{"compound": "Ba2FeGe2Se7", "space_group": "P-421m", "method": "ML-r2SCAN+U and HSE06", "maximum energy harvesting figure of merit [GPa]": 0.22}